Surrogate-model predictions

Crystal; Space group; System; Functional; Remark; Result
indium phosphide; -; oxygen–titanium defect pair (O_P–Ti_In); ML-DFT-HSE06; shallow levels aren't counted; E_CBM - E(2+/+) 0.79 eV
zinc-blende ZnS; F-43m, #216; carbon–chlorine defect pair (C_Zn–Cl_S); ML-predicted DFT-HSE06; shallow levels aren't counted; E(3+/+) - E_VBM 0.88 eV